Neural-network predictions for known or invented materials:

monoclinic AsPO5(10-1) in C2/c; ML-r²SCAN; VBM depth below vacuum: 8.95 eV
non-crystalline Se-Sb-S (36 at.% Sb and 16 at.% S, balance Se); ML-r²SCAN (remark: a learned potential made the glass); static dielectric constant: 26.1